All results below come from a machine-learned surrogate that estimates what the named method would give; none is a calculation or measurement. Some random noise has been added.

According to surrogate r2SCAN+rVV10, the relaxed adhesion energy (work per area to split the interface, minimized over which surface keeps the impurity) for the Al<sub>3</sub>Sc(111)/Ti-terminated TiB<sub>2</sub>(0001) (aluminium diboride structure) junction incorporating N at a coverage of 0.12 ML (remark: this method has passed no lab check, and failed one on pairs that react) equals 3.57 J/m^2.
Our surrogate hybrid DFT (HSE06) estimate of the association energy (positive means attraction) for neutral pair from neutral constituents for the Agᵢ–F_N pair in zinc-blende boron nitride is 3.5 eV.
With the surrogate hybrid DFT (HSE06) functional, the binding energy of the added interstitial for a vacancy with one Bi on neighbouring lattice sites in diamond cubic Si with one Cr atom in an interstitial position attached (remark: all defects neutral) works out to 2.0 eV.
This section concerns a pair made of a carbon-on-oxygen substitution and an interstitial copper atom in sinoite (disilicon dinitride oxide), whose binding energy (positive if they attract) (between neutral defects) in surrogate hybrid DFT (HSE06) is 4.6 eV.
